Surrogate-model predictions for known or invented materials:

Within ML-HSE06+SOC, the SiGe (Ge content 65.625%)/SiGe (Ge content 53.125%) interface, pseudomorphic on Si<sub>0.75</sub>Ge<sub>0.25</sub>(001) (remark: this method failed a lab check) is found to have a barrier height for holes going from the first layer to the second layer of 0.1 eV.
Within ML-r²SCAN, indium gallium telluride (InGaTe<sub>3</sub>) [Cmce] is found to have a static k value of 14.
cadmium antimonide (CdSb<sub>2</sub>) [P4<sub>3</sub>2<sub>1</sub>2] was studied in ML-evGW0, where its predicted E<sub>gap</sub> equals 1.4 eV.
Within ML-r²SCAN with hybrid band edges, a-Hf<sub>0.5</sub>Zr<sub>0.5</sub>O<sub>1.45</sub>N<sub>0.36</sub> in contact with 1L WS<sub>2</sub> (remark: a learned potential made the glass; this method failed a lab check) is found to have a CBO (insulator minus the semiconductor) of 1.4 eV.
Within ML-r²SCAN, the (112) surface of tin titanium oxide (SnTiO<sub>4</sub>) [I-4m2] (from the bulk band edges) is found to have an ionization potential of 7.7 eV.
Within ML-BEEF-vdW, on RPBE's structures, the (101) intermetallic La<sub>3</sub>ZnGa<sub>2</sub> surface [P4/mmm] is found to have a CO adsorption energy (BEEF-vdW) of -1.4 eV.
an amorphous SiO<sub>2</sub>/HfO<sub>2</sub> gate stack with 75% Ga–25% In oxide dipole layer was studied in ML-r²SCAN (remark: a learned potential made the glass; this method failed a lab check; the HfO2 is largely crystalline), where its ΔV<sub>T</sub> equals 0.05 V.
the (10-11) Mo<sub>18</sub>CuN<sub>6</sub>Hg<sub>5</sub>O<sub>18</sub> surface [P3] was studied in ML-r²SCAN, where its γ<sub>surf</sub> equals 1.3 J/m².